O$_{6}$RuTc$_{2}$ [P4$_{2}$/mnm] by ML-r2SCAN meta-GGA → bulk modulus B 268 GPa
BaF$_{6}$Pt(10$\bar{1}$1) [R$\bar{3}$m], from the bulk band edges by ML-HSE06 hybrid DFT → ionization potential (IP) 8.68 eV
AsO$_{11}$Sc$_{3}$SnTi$_{2}$ [P2$_{1}$] by ML-r2SCAN+rVV10 (remark: without LO-TO splitting) → highest Γ-point phonon frequency 781 1/cm
stack of two AgNi$_{2}$S$_{4}$ monolayers by ML-r2SCAN+rVV10 (remark: this method failed a lab check) → reversible work of separation per unit interface area 0.499 J m-2
film of VPd$_{2}$ on diamond(110) by ML-r2SCAN meta-GGA → interface energy E$_{int}$ 3.80 J m-2
BaCs$_{8}$Ni$_{5}$Te$_{10}$ [Cm], point defect $\mathrm{Na_{Ba}}$ by ML-r2SCAN with HSE06 band edges (remark: further charges may be stable) → acceptor ionization energy (0/1-) 0.59 eV
KHfS2F [P21/m], Al on Hf's site by ML-r2SCAN with HSE06 band edges (remark: further charges may be stable) → acceptor ionization energy (0/1-) 0.93 eV
Ga$_{2}$NiRh [Pmn2$_{1}$] by ML-DFT-LDA → estimated energy band gap 0.00 eV